All values below are estimates from a machine-learned model of what the named method would give, not calculations or measurements. Some random noise has been added.

Applied to Hf on Si's site next to interstitial Hf in zinc-blende SiGe (F-43m, an ordered alloy), estimated HSE gives the Eb for neutral defects (positive if bound) as 1.5 eV.
Within estimated HSE, the total binding energy (fully separated minus clustered, neutral charge states throughout) for a single Te3V defect in Ge comes to 7.1 eV.
The pairing energy for neutral defects (energy released on pairing) for the As-Zn pair (As_Si–Zn_i) in elemental silicon, according to estimated HSE, is 0.5 eV.
Within the estimated HSE approximation, the complex binding energy for neutral pair from neutral constituents (energy cost of separating the pair) for the hydrogen–zinc complex (H$_{i}$–Zn$_{i}$) in germanium (Ge) takes the value 1.2 eV.
Checked the estimated HSE pairing energy for neutral defects (positive if bound) for a defect pair of a Cr atom occupying a Ge lattice site and a F atom occupying a Si lattice site in zincblende Si0.5Ge0.5 (F-43m, chemically ordered alloy) and got 1.9 eV.
Based on estimated HSE, the pair binding energy (neutral pair from neutral constituents, positive = bound) for the hydrogen-copper pair (H_{Si}–Cuᵢ) in diamond cubic silicon is estimated at 2.73 eV.
We report the estimated HSE binding energy (positive if they attract) (between neutral defects) for Pd on Si's site next to interstitial Sc in diamond cubic Si (Fd-3m) as 2.1 eV.
